Machine-learning estimates, not calculations

orthorhombic Nb3B4(001) on rock-salt NaI(100) was studied in surrogate r2SCAN+rVV10 (remark: this method failed a lab check: work of separation), where its work of separation equals 0.7 J/m².
bcc Li(110) on CsCl-type PrCd(100) was studied in surrogate r2SCAN+rVV10, where its work of separation equals 1.37 J/m².